Output of a DFT surrogate for materials that may not exist.

ML-r2SCAN gives the Hf-Fe-Zn-Be compound HfFe11Zn4Be32 in F-43m a saturation magnetisation μ_0M_s of 0.604 T.